| Compound | Symmetry | Case | Method | Remark | Result |
|---|---|---|---|---|---|
| AlCs3F12Sc2 | P1, triclinic | - | ML-r2SCAN | - | ion-clamped dielectric constant (r²SCAN) 2.16 |
| As4La2Pd3Ru | P6322, hexagonal | - | ML-HSE06 | - | predicted band gap 0.00 eV |
| NbTa on HfO2 | - | - | ML-r2SCAN | a learned potential made the glass; this method failed a lab check | metal gate effective work function 3.74 eV |
| Na2O18Ta2V2W3 | P1, triclinic | - | ML-r2SCAN | - | average lattice thermal conductivity κ_L at 300 K without isotope scattering (Boltzmann transport equation, r2SCAN) 3.4 W/m-K |
| amorphous Si61C20H19 at 2.322 g/cm³ | - | - | ML-r²SCAN+rVV10 | a learned potential made the glass | formation energy 0.19 eV atom⁻¹ |
| TmPt2 | P63/mmc | (0001) surface | ML-r2SCAN | - | surface energy 1.58 J/m2 |
| cobalt distannide (CoSn2) | Cmce, orthorhombic | (110) surface plane | ML-r2SCAN | - | WF 4.43 eV |
| NbZn2Ta | P4/mmm | (111) surface | ML-RPBE | - | RPBE adsorption energy of O -1.92 eV |
| CoMnV2(001) slab | I4/mmm, tetragonal | - | ML-r2SCAN | - | surface energy 2.63 J/m2 |
| HoTmGe2Rh | P3m1 | - | ML-r²SCAN, quasi-harmonic to first order | - | average linear CTE at 300 K (r2SCAN) 10.6 ×10⁻⁶ K⁻¹ |
| TiRe–BP(110) interface | - | - | ML-r2SCAN | - | γ_int 0.87 J/m2 |
| Ta2Si–BP(001) interface | - | - | ML-r²SCAN with HSE06 band edges | this method failed a lab check | electron injection barrier 1.07 eV |
| cubic Ca(110)/monoclinic Ta2Te3(20-1) interface | - | - | ML-r²SCAN+rVV10 | this method failed a lab check | interface separation energy 1.50 J/m2 |
| interface of β-Al0.25In0.5Ga1.25O3 with β-Ga1.25Al0.75O3, coherently strained to (−201)-oriented β-Ga2O3 | - | - | an ML model of a dielectric-dependent hybrid+SOC | this method failed a lab check | conduction band offset of the second layer with respect to the first layer 0.63 eV |
| NbO6ScSr2 | I4/m, tetragonal | Ga-for-O substitution, at the defect's most favorable μ limit | ML-r²SCAN with HSE06 band edges | further charges may be stable | ΔH_f (E_F = E_VBM + E_g/2) 1.84 eV |
| a-(Al2O3)0.383(Y2O3)0.304(SiO2)0.261(Ta2O5)0.052 | - | - | an ML model of a learned potential | - | density 4.12 g cm⁻³ |